Estimates, from a fitted model

OsGe4P4    ML-estimated direct gap    1.91 eV
MoRe0.01Se1.99    ML-estimated direct gap    1.24 eV